Machine-learned estimates follow: all values approximate what the named method would give, and none is a calculation or measurement. Some random noise has been added.

In this work, the E_bind (positive = bound) for neutral pair from neutral constituents for Al on Ca's site next to Ga on Ca's site in CaF2 (Fm-3m) at the estimated HSE06 level is 0.8 eV.
Here the pair binding energy (positive if bound) for neutral pair from neutral constituents for the (Li$_{Sr}$–Mn$_{Ti}$) defect complex in antiferrodistortive SrTiO$_3$ is given by estimated HSE06 as about 0.37 eV.
What does estimated HSE06 give for the binding energy (positive if they attract) (between neutral defects) of interstitial Ru neighboring interstitial Nb in cubic cadmium telluride? about 3.1 eV.
The estimated HSE06 result for the binding energy (positive means attraction) for neutral pair from neutral constituents of a Bi dopant on a C site neighboring a W dopant on a Si site in 3C-SiC (No. 216) is about 1.6 eV.
Result for In(101) on RhSi(110) with chlorine at a dose of 6.5e14 cm^-2 trapped beneath the film (remark: this method has passed no lab check, and failed one on pairs that react), estimated r2SCAN+rVV10 level, relaxed film-substrate work of separation: 1.0 J/m².
For a Sn–H defect pair (Sn_Si–Hᵢ) in zincblende SiGe (F4̄3m, atomically ordered alloy), the complex binding energy (energy cost of separating the pair) for neutral pair from neutral constituents at the estimated HSE06 level of theory is 0.01 eV.
Method: estimated r2SCAN+rVV10; property: relaxed work of adhesion; structure: Be(0001) in contact with Ti-terminated TiB₂(0001) across an interface containing 9.5e14 hydrogen atoms per square centimetre (remark: this method has passed no lab check, and failed one on pairs that react); value: 2.4 J/m².
Modelling W on Si's site next to interstitial Hf in zinc-blende SiGe (F-43m, an ordered alloy) with estimated HSE06, one finds that the binding energy (positive if they attract) (between neutral defects) is 2.1 eV.
Estimated r2SCAN | one gallium atom in place of a host Si atom at an interface site in the YIn₃ (relaxed from COD 1539399)/Si(001) stack (remark: an idealized interface) | interfacial segregation energy | about -1.3 eV
The predicted relaxed work of separation (impurity left on the energetically preferred surface) for a film of Be(0001) on B-terminated NbB₂(0001) with 0.23 ML of sulfur at the interface (remark: this method has passed no lab check, and failed one on pairs that react), using estimated r2SCAN+rVV10, is 0.37 J/m².
With exchange and correlation described by estimated HSE06, the pairing energy (energy cost of separating the pair) for neutral pair from neutral constituents for a N interstitial next to a substitutional Ti impurity in diamond-cubic germanium is about 2.2 eV.
Method: estimated r2SCAN+rVV10; property: work of separation after relaxation; structure: WSi₂(001) coated with Ag(111), with titanium impurities at 2.4e14 cm⁻² at the boundary (remark: this method has passed no lab check, and failed one on pairs that react); value: 2.32 J/m².
In the estimated HSE06 description of silicon-I containing an interstitial ruthenium atom attached to a vacant site bordered by four In in substitutional positions, the sequential binding energy (energy with which the preformed neutral cluster holds one further neutral interstitial) is 1.4 eV.
If estimated HSE06 is used for the manganese-phosphorus pair (Mn$_{Cd}$–P$_{Te}$) in CdTe, the resulting binding energy (neutral defects, energy released on pairing) is 1.8 eV.
